These calculated values have been blurred a little, so none is exact.

The approximate r2SCAN+rVV10 with HSE06 band edges functional places the VBO (BeS − LaScO3) for the BeS(110) [F-43m]/LaScO3(001) [Pnma] heterojunction at 2.58 eV.
The approximate r2SCAN+rVV10 with HSE06 band edges functional places the VBO (SrMg2As2 − FeF2) for P-3m1 SrMg2As2(10-11) on P42/mnm FeF2(101) at about 1.51 eV.
The predicted VBO (RbI − Ba2ZrO4) for the RbI(100) [Fm-3m]/Ba2ZrO4(001) [I4/mmm] heterojunction, using approximate r2SCAN+rVV10 with HSE06 band edges, is -0.87 eV.
If approximate r2SCAN+rVV10 with HSE06 band edges is used for the CdSnP2(110) [I-42d]/AlF3(10-14) [R-3c] heterojunction, the resulting VBO (CdSnP2 − AlF3) is 6.4 eV.
With approximate r2SCAN+rVV10 with HSE06 band edges, the VBO (Ge2Sb2Te5 − TiO2) for P-3m1 Ge2Sb2Te5(0001) on I41/amd TiO2(101) is 2.75 eV.
For reference, the approximate r2SCAN+rVV10 with HSE06 band edges VBO (CuI − SrO2) for P63mc CuI(11-20) on I4/mmm SrO2(001) is about 1.0 eV.
Turning to the PbClF(001) [P4/nmm]/Ge2As2Te5(0001) [P-3m1] heterojunction, the approximate r2SCAN+rVV10 with HSE06 band edges VBO (PbClF − Ge2As2Te5) amounts to about -3.36 eV.
If approximate r2SCAN+rVV10 with HSE06 band edges is used for the ScAl3N4(010) [Cm] [wurtzite (11-20)]/HfZrO4(10-2) [P21] [ferroelectric hafnia (210)] heterojunction, the resulting VBO (ScAl3N4 − HfZrO4) is about 1.1 eV.
In this work, the VBO (HfO2 − Ca2Ge) for Pbca HfO2(010) on Pnma Ca2Ge(001) at the approximate r2SCAN+rVV10 with HSE06 band edges level is -5.31 eV.
